Approximate values from a learned model.

ML-r2SCAN run on RuBaGe3 in I4mm, No. 107, (100)-oriented surface finished: adsorption energy of OOH by r2SCAN = 2.3 eV